formula & space group & theory & result \\
\hline
rhombohedral Ba2Si5P3 & R-3c & ML-r²SCAN+rVV10 & longitudinal sound velocity 5.33 km s⁻¹ \\
rhombohedral YOF(0001)/tetragonal AgInTe2(110) interface & - & ML-r²SCAN+rVV10 & interface dipole potential -0.52 eV \\
YAg2Zn2 & I4/mmm & ML-r²SCAN & reflectance trough wavelength 426 nm \\
HfTiPtRhW3 & C2/m & ML-r²SCAN & largest principal value of ωp 4.32 eV \\